# Approximate values from a learned model for real and hypothetical materials (not simulated directly)

Within ML-r2SCAN+rVV10, GdLiHg6Zn8Se8S8(010) surface in Cm, No. 8 is found to have a surface formation energy of 0.5 J/m^2.